Rough figures, taken from calculations and perturbed at random.

For the conduction offset (film less substrate) for P4mm BaTiO3(110) on P21/c Pb2O3(100), the approximate r²SCAN+rVV10 with HSE06 band edges value is about 0.55 eV.
The approximate r²SCAN value of the solute-vacancy binding energy (positive if they attract) for migration of the In_Ir–V_Ir pair in Ir is about 0.29 eV.
Evaluating the migration barrier (in all three dimensions) for Hf_i diffusion in cubic scandium oxide (Sc2O3) (No. 206, bixbyite, net charge +4) (remark: In r2SCAN another form that isn't compact lies up to 0.1 eV below the one that the barrier counts from) with approximate HSE06 gives 2.66 eV.
In this work, the metastable transition level above valence band (+1/0) for the complex formed by H at an interstitial site and the O vacancy in tetragonal ZrSiO4 (No. 141) (remark: the atom fills the vacancy) at the approximate r²SCAN level is 5.1 eV.
If approximate r²SCAN is used for the complex formed by Ta replacing Zr and Sc replacing Zr in monoclinic ZrO2 (No. 14), the resulting lowest energy found relative to the nearest pair (charge 0, 4.56 Å apart) is 0.1 eV.
Here the migration barrier (along [0 0 1]) for Pd migration by the interstitial mechanism in SnO2 (P42/mnm, rutile, charge +2) is given by approximate r²SCAN as 1.20 eV.
At the approximate r²SCAN (VASP, relaxed) level, the segregation energy from the bulk for the S_Ge defect at film site 10 of the a-Ti0.50(Si,Ge)0.50/Si0.5Ge0.5 contact (coordinated by 6 Ti and 1 Ge, wide sample 3) is about -3.55 eV.
With the approximate dielectric-dependent hybrid with spin–orbit coupling functional, the hole barrier from the first layer into the second for β-In0.5Ga1.5O3/β-Al0.25In0.25Ga1.5O3 on β-In0.5Ga1.5O3(001) (remark: this method failed a lab check: barrier for holes) works out to 0.03 eV.
